Estimated by a model fitted to DFT

Compound & Functional & Remark & Work of separation [J/m²] \\
\hline
thorium oxytelluride (001) (P4/nmm) on SrCaGe(001) (Pnma) & ML-estimated r2SCAN+rVV10 & - & 0.64 \\
Fd-3m MgSc2S4(110) on F-43m ScNiSb(110) & ML-estimated r2SCAN+rVV10 & - & 1.61 \\
dimolybdenum carbide (010) (Pbcn) on LaZn(111) (Pm-3m) & ML-estimated r2SCAN+rVV10 & - & 3.42 \\
niobium-germanium(100) (Pm-3n) on ditantalum nitride (10-10) (P-31m) & ML-estimated r2SCAN+rVV10 & - & 5.25 \\
Zr3Ge(100) (P42/n) on alumina(100) (C2/m) & ML-estimated r2SCAN+rVV10 & this method failed a lab check: work of separation & 1.01 \\
neodymium antimonide (100) (Fm-3m) on molybdenum(110) (Im-3m) & ML-estimated r2SCAN+rVV10 & - & 2.44 \\
R-3m Bi2Te2Se(0001) on F-43m GaP(110) & ML-estimated r2SCAN+rVV10 & - & 0.29 \\
yttrium tantalate (001) (P2/c) on lithium peroxide (11-20) (P63/mmc) & ML-estimated r2SCAN+rVV10 & - & 1.45 \\
P6/mmm LaCu2(10-11) on P4/mmm Sr2Nb5O9(001) & ML-estimated r2SCAN+rVV10 & - & 1.64 \\
F-43m BP(110) on Pm-3m RbCaF3(110) & ML-estimated r2SCAN+rVV10 & - & 1.04 \\
cobalt(111) (Fm-3m) on titanium digermanide (010) (Fddd) & ML-estimated r2SCAN+rVV10 & - & 3.33 \\
hafnium(0001)/zirconium carbide (001) stack & ML-estimated r2SCAN+rVV10 & this method has passed no lab check, and failed one on pairs that react & 3.16 \\
FeNi(101) (P4/mmm) on calcium oxide (100) (Fm-3m) & ML-estimated r2SCAN+rVV10 & this method failed a lab check: work of separation & 1.14 \\
Fm-3m Co2MnGa(110) on Pnma Sb2Se3(101) & ML-estimated r2SCAN+rVV10 & this method failed a lab check: work of separation & 1.77 \\
Pm-3m Ca3BiN(110) on P4/nmm ThOTe(001) & ML-estimated r2SCAN+rVV10 & - & 0.6 \\
lithium sulfide (111) (Fm-3m) on magnesium iodide (0001) (P-3m1) & ML-estimated r2SCAN+rVV10 & - & 0.24 \\
Fm-3m ThN(111) on Fm-3m YB12(111) & ML-estimated r2SCAN+rVV10 & - & 4.93 \\
potassium(111) (Im-3m) on tungsten(111) (Im-3m) & ML-estimated r2SCAN+rVV10 & - & 1.28 \\
Sb2Te(0001) (P-3m1) on boron nitride (110) (F-43m) & ML-estimated r2SCAN+rVV10 & this method failed a lab check: work of separation & 0.4 \\
Hf5Ge3(10-10) (P63/mcm) on strontium stannate (001) (Pnma) & ML-estimated r2SCAN+rVV10 & this method failed a lab check: work of separation & 3.91 \\
iridium trifluoride (01-12) (R-3c) on lanthanum ferrite (110) (Pnma) & ML-estimated r2SCAN+rVV10 & - & 2.11 \\
Ba2PCl(0001) (R-3m) on cadmium bromide (0001) (P63mc) & ML-estimated r2SCAN+rVV10 & - & 0.17 \\
C2/m Sc2Si2O7(010) on Fm-3m NaCl(110) & ML-estimated r2SCAN+rVV10 & - & 0.74 \\
R-3m LiPb(01-12) on I-42d CuBSe2(101) & ML-estimated r2SCAN+rVV10 & this method failed a lab check: work of separation & 0.91 \\